According to ML-r2SCAN+rVV10, BiGdTe3 (013) (P2_1/m) has an ionization energy of 5.34 eV.
At the ML-r²SCAN level, Ac2GeNiO6 (10-11) (R32) shows an ionization energy of 4.61 eV.